Rough figures, taken from calculations and perturbed at random.

With the approximate PBE0 functional, the Eb for V_{Al} (q = -1) + V_{N} (q = +1) -> (V_{Al}-V_{N}) (q = 0) (positive if bound) for a nearest-neighbor V_{Al}–V_{N} pair in wurtzite AlN (remark: v_Al can rearrange into a lower defect) works out to 2.69 eV.
The approximate r²SCAN+rVV10 with HSE06 band edges data give the conduction-band edge of HgI₂ above that of GeBi₂Te₄ for HgI₂/GeBi₂Te₄ bilayer as 0.88 eV.
Our approximate r²SCAN (Ansatz, on a learned potential's structure, grain ang: 15, mesh ang: 32, relaxed ang: 10) estimate of the average segregation energy per defect for the W Σ19(116) GB with Cl substituting for W at the open site is -3.09 eV.
Question: For Ga- or In-site Fe at the In₀.₂₅Ga₀.₇₅As-on-GaAs(001) interface (incorporated dose: 1.56x10^14 at/cm2), what is the band offset shift (In₀.₂₅Ga₀.₇₅As − GaAs) in approximate DFT (r2SCAN)? Answer: 0.04 eV.
When Si₀.₅Ge₀.₅ contacted by amorphous Ti₀.₅₀(Si,Ge)0.50 with gallium substituted for germanium at site 17 of the film (adjacent to 5 Ti, 1 Ge and 3 Si, wide sample 3) is treated with approximate HSE06+SOC, the segregation energy E_seg from the bulk is about -0.46 eV.
At the approximate DFT (r2SCAN) level, the metastable E(3-/2-) - E_VBM for a nearest-neighbor Ge_{Zr}–Ge_{Zr} pair in monoclinic ZrO₂ is about 3.56 eV.
Approximate DFT (r2SCAN) puts the interface segregation energy with respect to a bulk-like site in GaAs for Ga- or In-site Zn at the In₀.₂₅Ga₀.₇₅As-on-GaAs(001) interface (incorporated dose: 1.56x10^14 at/cm2) at about -0.1 eV.
[approximate DFT (r2SCAN)] The interface segregation energy with respect to a bulk-like site in GaAs for Al- or Ga-site Cd at the AlAs-on-GaAs(001) interface (incorporated dose: 0.78x10^14 at/cm2) is about 0.04 eV.
Applied to a nearest-neighbor Ge_{Al}–Y_{Al} pair in corundum (Al₂O₃), approximate hybrid DFT (HSE06) gives the E(-/+) - E_VBM as about 5.63 eV.
The approximate hybrid DFT (HSE06) number for the migration barrier in all three dimensions of diffusion of interstitial As in zinc-blende BN (F-43m, q = -1) is 6.74 eV.
Modelling Cu_i at the In₀.₅Al₀.₅As/InP(001) heterointerface (incorporated dose: 1.43x10^14 at/cm2) with approximate DFT (r2SCAN), one finds that the energy of partitioning from InP into In₀.₅Al₀.₅As is 0.10 eV.
Property: interface segregation energy with respect to a bulk-like site in In₀.₂₅Ga₀.₇₅As; system: Ga- or In-site Cd at the In₀.₂₅Ga₀.₇₅As-on-GaAs(001) interface (incorporated dose: 1.56x10^14 at/cm2); approximate hybrid DFT (HSE06) value: 0.05 eV.
